Estimates for ideal, clean interfaces

- CuAu (101) deposited on TiAl-ended Ti3AlN (111): ML-estimated r2SCAN+rVV10 (remark: this method has passed no lab check, and failed one on pairs that react) ideal work of separation 3.65 J/m^2
- Pm-3m CoGa(110) on Immm Sr2PdO3(001): ML-estimated r2SCAN+rVV10 (remark: this method failed a lab check: work of separation) ideal work of separation 0.9 J/m^2